{"compound": "Rb3Na9Sc8Sb4S24", "space_group": "C2/m", "method": "ML-HSE06", "predicted band gap Eg [eV]": 2.47}
{"compound": "Sr8MnCo3Ru4O24", "space_group": "R-3", "method": "ML-HSE06", "predicted band gap Eg [eV]": 0.26}
{"compound": "Sr7MnTcSi7O28", "space_group": "P1", "method": "ML-HSE06", "predicted band gap Eg [eV]": 1.91}
{"compound": "RbHgScF6", "space_group": "P312", "method": "ML-HSE06", "predicted band gap Eg [eV]": 5.40}
{"compound": "Mn3O4F2", "space_group": "Cm", "method": "ML-HSE06", "predicted band gap Eg [eV]": 1.98}
{"compound": "V7CrGa4N4", "space_group": "P6_3mc", "method": "ML-HSE06", "predicted band gap Eg [eV]": 0.00}
{"compound": "Fr3Ba6As3I4Cl2", "space_group": "P2_1", "method": "ML-HSE06", "predicted band gap Eg [eV]": 1.76}
{"compound": "Al2SiN3", "space_group": "Pnnm", "method": "ML-HSE06", "predicted band gap Eg [eV]": 3.53}
{"compound": "HfPS", "space_group": "Immm", "method": "ML-HSE06", "predicted band gap Eg [eV]": 0.00}
{"compound": "PbVO3(OH)", "space_group": "Pc", "method": "ML-HSE06", "predicted band gap Eg [eV]": 3.76}
{"compound": "Pb3GeS6", "space_group": "R-3", "method": "ML-HSE06", "predicted band gap Eg [eV]": 1.14}
{"compound": "Mn4HS2Br3", "space_group": "P3m1", "method": "ML-HSE06", "predicted band gap Eg [eV]": 3.12}
{"compound": "Sc12Al5Cu5Bi8Te40", "space_group": "F-43m", "method": "ML-HSE06", "predicted band gap Eg [eV]": 1.10}
{"compound": "Y3SeS2Cl3", "space_group": "P-1", "method": "ML-HSE06", "predicted band gap Eg [eV]": 3.38}
{"compound": "Fr2KAlF6", "space_group": "Fm-3m", "method": "ML-HSE06", "predicted band gap Eg [eV]": 8.76}
{"compound": "BaAgSrSiS4", "space_group": "I-4", "method": "ML-HSE06", "predicted band gap Eg [eV]": 1.51}
{"compound": "Mg4ZnO5", "space_group": "Cmcm", "method": "ML-DD-RSH-CAM with spin-orbit coupling", "predicted band gap Eg [eV]": 7.05}
{"compound": "K4P2O7", "space_group": "P63/mmc", "method": "ML-HSE06", "predicted band gap Eg [eV]": 5.63}
{"compound": "Nb27Ni7IrRhS22", "space_group": "Fm-3", "method": "ML-HSE06", "predicted band gap Eg [eV]": 0.00}
{"compound": "Ag5AlS4", "space_group": "Cc", "method": "ML-HSE06", "predicted band gap Eg [eV]": 1.49}
{"compound": "SrBiO3", "space_group": "C2/c", "method": "ML-GW (G₀W₀@r2SCAN)", "predicted band gap Eg [eV]": 1.60}
{"compound": "Ag2ThF6", "space_group": "P-62m", "method": "ML-HSE06", "predicted band gap Eg [eV]": 4.44}
{"compound": "PbSiO4", "space_group": "I41/a", "method": "ML-GW (G₀W₀@r2SCAN)", "predicted band gap Eg [eV]": 2.12}
{"compound": "RhSn3F3", "space_group": "R-3c", "method": "ML-HSE06", "predicted band gap Eg [eV]": 1.57}